Estimated by a model fitted to DFT

With ML-predicted r²SCAN+rVV10, we obtain for Fm-3m Ac(111) on Im-3m Cr(110) a work of separation of 2.43 J m-2.
Calculations on a TaN(10-10) (P-6m2)/orthorhombic Li3PO4(100) stack with ML-predicted r²SCAN+rVV10 (remark: this method failed a lab check: work of separation) yield a work of separation of 0.5 J m-2.
With ML-predicted r²SCAN+rVV10, we obtain for an orthorhombic InPO4(010)/TiO2(101) (I4_1/amd) stack a work of separation of 0.72 J m-2.
With ML-predicted r²SCAN+rVV10, we obtain for a tetragonal HfO2(100)/orthorhombic ZnSiN2(010) stack a work of separation of 1.81 J m-2.
Calculations on a trigonal Co2AlSi2(0001)/hexagonal YB2(10-11) stack with ML-predicted r²SCAN+rVV10 yield a work of separation of 2.46 J m-2.
With ML-predicted r²SCAN+rVV10, we obtain for a cubic ZrRh3(100)/tetragonal MoSi2(110) stack a work of separation of 4.9 J m-2.
Calculations on R-3m HgIn(10-14) on F-43m GaN(110) with ML-predicted r²SCAN+rVV10 (remark: this method failed a lab check: work of separation) yield a work of separation of 1.25 J m-2.
Calculations on a tetragonal W5Si3(101)/tetragonal Mo5Ge3(101) stack with ML-predicted r²SCAN+rVV10 yield a work of separation of 5.23 J m-2.
With ML-predicted r²SCAN+rVV10, we obtain for Pmmn TaNi3(001) on P63/mmc AgAlO2(11-20) (remark: this method failed a lab check: work of separation) a work of separation of 1.83 J m-2.
With ML-predicted r²SCAN+rVV10, we obtain for a monoclinic MoTe2(001)/hexagonal ZrNi3(10-10) stack a work of separation of 1.59 J m-2.
With ML-predicted r²SCAN+rVV10, we obtain for a cubic VTc(111)/orthorhombic ZrGe2(021) stack a work of separation of 3.68 J m-2.
Calculations on a cubic Cu(111)/orthorhombic BaI2(100) stack with ML-predicted r²SCAN+rVV10 (remark: this method failed a lab check: work of separation) yield a work of separation of 0.57 J m-2.